## VTaAl₂N₄ (No. 59), hydrogen interstitial (Hᵢ)
an ML model of the study of a defect (r²SCAN, against HSE06's band edges) results
remark: further charges may be stable
defect formation enthalpy at mid-gap EF under the growth conditions most favourable to the defect: 2.85 eV

## WIn₂O₆ (No. 150), antisite tungsten on the indium sublattice (WIn), Δμ at the growth limit of lowest defect ΔHf
ML-r²SCAN with HSE06 band edges results
remark: further charges may be stable
ΔHf (EF = E_VBM + Eg/2): -2.33 eV

## Mg2ZnBeTe4 (I-4), P on Te's site
an ML model of the study of a defect (r²SCAN+rVV10, against HSE06's band edges) results
remark: further charges may be stable
defect formation enthalpy at mid-gap EF under the growth conditions most favourable to the defect: 0.55 eV

## TaCr₃Ag₂S₈ (No. 9), tungsten incorporated on the tantalum sublattice (WTa), Δμ at the growth limit of lowest defect ΔHf
ML-r²SCAN with HSE06 band edges results
remark: further charges may be stable
ΔHf (EF = E_VBM + Eg/2): 0.66 eV

## lithium tantalate (No. 161), osmium incorporated on the tantalum sublattice (OsTa)
an ML model of the study of a defect (r²SCAN, against HSE06's band edges) results
remark: further charges may be stable
defect formation enthalpy at mid-gap EF under the growth conditions most favourable to the defect: 0.71 eV

## Ba₃Ga₂H₆P₆O₁₈ (No. 148), nickel incorporated on the hydrogen sublattice (NiH), Δμ at the growth limit of lowest defect ΔHf
ML-r²SCAN with HSE06 band edges results
remark: further charges may be stable
ΔHf (EF = E_VBM + Eg/2): 1.75 eV

## SrMg₂O₃ (No. 29), sodium incorporated on the magnesium sublattice (NaMg), Δμ at the growth limit of lowest defect ΔHf
ML-r²SCAN with HSE06 band edges results
remark: further charges may be stable
ΔHf (EF = E_VBM + Eg/2): -0.03 eV

## InB₃As₄ (No. 215), beryllium incorporated on the boron sublattice (BeB), Δμ at the growth limit of lowest defect ΔHf
ML-r²SCAN with HSE06 band edges results
remark: further charges may be stable
ΔHf (EF = E_VBM + Eg/2): -0.42 eV

## alarsite (aluminium arsenate), iridium incorporated on the aluminum sublattice (IrAl), Δμ at the growth limit of lowest defect ΔHf
ML-r²SCAN with HSE06 band edges results
remark: further charges may be stable
ΔHf (EF = E_VBM + Eg/2): 2.74 eV

## Zn₃GeSe₄ (No. 215), antisite selenium on the zinc sublattice (SeZn), Δμ at the growth limit of lowest defect ΔHf
ML-r²SCAN with HSE06 band edges results
remark: further charges may be stable
ΔHf (EF = E_VBM + Eg/2): 1.61 eV

## calcium thioaluminate (No. 70), aluminum self-interstitial (Alᵢ), Δμ at the growth limit of lowest defect ΔHf
ML-r²SCAN with HSE06 band edges results
remark: further charges may be stable
ΔHf (EF = E_VBM + Eg/2): 1.91 eV

## Sn₂ZnBeAs₄ (No. 121), arsenic vacancy (VAs), Δμ at the growth limit of lowest defect ΔHf
ML-r²SCAN with HSE06 band edges results
remark: further charges may be stable
ΔHf (EF = E_VBM + Eg/2): 1.51 eV